Compound; Space group; Theory; Electron effective mass [electron masses]
K2Nb3AgBr16; P21; ML-r²SCAN+rVV10; 4.3
LaHfAs3O11; C2; ML-DFT-r2SCAN; 0.64
Sr2Ca3Mn2Pb3O15; P1; ML-DFT-r2SCAN; 0.65
TlSnAsF6; P3; ML-r²SCAN+rVV10; 1.15
HgCdAs4O12; C2/m; ML-r²SCAN+rVV10; 0.31
As7H21C21O8; P21; ML-r²SCAN+rVV10; 6.3
Mg7Si2Sb2; I-43m; ML-HSE06 with spin-orbit coupling where it matters, over all directions; 0.29
O9H3Te3; C2/c; ML-r²SCAN+rVV10; 1.17
RbAgGeF6; I-42d; ML-r²SCAN+rVV10; 0.59
NaZnSn2Br11; C2/m; ML-DFT-r2SCAN; 0.67
Be6In7Ga3Se15S6; P-3; ML-r²SCAN+rVV10; 0.246
Na2HgTe2; I4/mmm; ML-r²SCAN+rVV10; 0.31
LiYO2; Pnma; ML-DFT-r2SCAN; 1.01
lithium lutetium fluoride; I41/amd; ML-DFT-r2SCAN; 0.59
SrAgScTe3; Cmcm; ML-r²SCAN+rVV10; 0.74
Ra4Cu2Sc2O9; Fmmm; ML-DFT-r2SCAN; 6.4
Ag2MgF4; Cmmm; ML-DFT-r2SCAN; 0.54
Se12H21NO2; P-1; ML-r²SCAN+rVV10; 1.45
C5H3NOAs; P21/c; ML-r²SCAN+rVV10; 3.9
Cd4TeS3; Pbam; ML-DFT-r2SCAN; 0.147
Ca2Ni3O8; R-3m; ML-r²SCAN+U; 1.72
Hf(O2)(SO4); Pnma; ML-DFT-r2SCAN; 1.56
Ca3Zn3W2O12; Pmma; ML-DFT-r2SCAN; 1.55
C11H9Br2NO6; P-1; ML-r²SCAN+rVV10; 7.8
C26H40O2; P-1; ML-DFT-r2SCAN; 6.4
ZnGaAlTe2Se2; C2; ML-r²SCAN+rVV10; 0.277
WSiO3; Pmma; ML-r²SCAN+U; 0.82
Ba2Ge; Fm-3m; ML-DFT-r2SCAN; 0.33
Li22Cu4O13; C2/m; ML-DFT-r2SCAN; 0.92
YFe2PH6N2O7; P-1; ML-r²SCAN+U; 16.1
Ca2NbSb3O12; C2/c; ML-DFT-r2SCAN; 0.64
GdAl23Si6O48; Pm; ML-DFT-r2SCAN; 7.3